Within ML-r²SCAN, monoclinic CuAcSnS3 (P21/m, #11) is found to have an effective hole mass of 1.40 mₑ. Within ML-r²SCAN, orthorhombic Hf2Ta4Sn3Ge3 (Fmmm, #69) is found to have a G-modulus of 76 GPa. Within ML-r²SCAN, K7Pt2Ag9Sn6 (P3m1) is found to have a formation energy of -0.20 eV per atom. the orthorhombic TaVO5(401) surface (Pnma, #62) (from the bulk band edges) was studied in ML-r²SCAN, where its ionization potential equals 9.21 eV. Within ML-r²SCAN, orthorhombic YNi4Sn (Cmmm, #65) is found to have a G-modulus of 64 GPa. tetragonal Mg14BeZnO16 (P4/mmm, #123) was studied in ML-r²SCAN, where its total (electronic + ionic) dielectric constant equals 10.9. tetragonal Hg2HfSn2Se8 (P43, #78) was studied in ML-r²SCAN+rVV10, where its bulk modulus B equals 36.2 GPa. monoclinic ScPt2Sb2 (P21/m, #11) was studied in ML-r²SCAN, where its G-modulus equals 28.7 GPa. The (110) surface of ScGaWO6 (C2/c) was studied in ML-r²SCAN, where its ionization potential equals 7.78 eV. Within ML-r²SCAN+rVV10 with HSE06 band edges, Li(110) on LiF(001) (rock salt structure) is found to have an n-type Schottky barrier of 3.80 eV. Within ML-HSE, a-Si0.73Ti0.27ON0.667 (remark: a learned potential made the glass) is found to have a predicted E_gap (incl. tail states) of 2.96 eV. Mn8Nb4Si5Rh (C2/c) was studied in ML-r²SCAN, where its bulk modulus B equals 146 GPa. Within ML-r²SCAN, a ScRh3/Ge(110) Schottky contact is found to have a specific interfacial energy of -0.46 J/m2. a-(Ga2O3)0.513(Ta2O5)0.257(TeO2)0.124(ZrO2)0.106 was studied in ML-r²SCAN+rVV10 (remark: a learned potential made the glass), where its formation energy equals -2.41 eV per atom. SrHfO3/LaInO3, pseudomorphic on LaInO3(001) was studied in an ML model of a dielectric-dependent hybrid+SOC (remark: this method failed a lab check), where its band offset CBM(LaInO3) − CBM(SrHfO3) equals -0.95 eV. the orthorhombic Ba3Al2Sn3(010) surface (Cmcm, #63) was studied in an ML model of the study of adsorption in HSE06+D4 (starting from r²SCAN's structures), where its H adsorption energy (HSE06+D4) equals -0.02 eV. Cu2ReCl6 (P21/c) was studied in ML-r²SCAN+rVV10, where its formation energy equals -0.80 eV per atom. Within ML-r²SCAN+rVV10, monoclinic Ti(SO4)2·2H2O (P21/c, #14) is found to have a bulk modulus B of 32.6 GPa. A neutral vacancy on the oxygen sublattice (V_O) in orthorhombic nickel tantalate (Pnma, #62) (O-rich) was studied in ML-r²SCAN, where its E_form equals 5.77 eV. Paired La-on-Pt and Pt-on-La antisites in monoclinic La2CdPtS5 (C2/m, #12) (charge: 0) was studied in ML-r²SCAN, where its energy cost of swapping two nearby atoms equals 2.29 eV. A magnesium substitutional on zinc (Mg_Zn) in cubic zinc sulphide (F-43m, #216) was studied in ML-r²SCAN with HSE06 band edges (remark: further charges may be stable), where its transition level ε(0/-1) measured from the VBM equals 3.70 eV. monoclinic Ba2Ta2O7 (C2/m, #12) was studied in ML-HSE, where its electronic dielectric constant equals 2.88. Within ML-r²SCAN, orthorhombic Sr2TaO12 (C2221, #20) is found to have an electronic dielectric constant of 3.97. monoclinic ScV3O9 (Pc, #7) was studied in ML-r²SCAN+U, where its predicted band gap equals 2.78 eV.